# Values estimated by a neural network

Sc₄PdPt₃ [Pmmm]; ML-r2SCAN; R at λ = 633 nm: 63.6 %
HfZrNiCu [Amm2]; ML-r2SCAN; R at λ = 633 nm: 56.1 %
Hf₄TiC₃SO [P1]; ML-r2SCAN; R at λ = 633 nm: 54.1 %
La₃Mg₂Pd₄ [C2/m]; ML-r2SCAN; R at λ = 633 nm: 55.5 %
TiTaVRh [P4mm]; ML-r2SCAN; R at λ = 633 nm: 60.4 %
LaPd₂B₂N [I4/mmm]; ML-r2SCAN; R at λ = 633 nm: 33.4 %
Sc₃Cu₈In [P3m1]; ML-r2SCAN; R at λ = 633 nm: 60.8 %
HfNbRuPt₅ [P2]; ML-r2SCAN; R at λ = 633 nm: 56.8 %
Hf₄TiV₂Re₄Po₂Mo₂ [P4/mmm]; ML-r2SCAN; R at λ = 633 nm: 52.9 %
Ag₅Co₄Al [P4/mmm]; ML-r2SCAN; R at λ = 633 nm: 66.5 %
Zr₂Mn₁₇ [P6₃/mmc]; ML-r2SCAN; R at λ = 633 nm: 54.0 %
Ca6In2CuMoO4 [P21]; ML-r2SCAN; R at λ = 633 nm: 43.0 %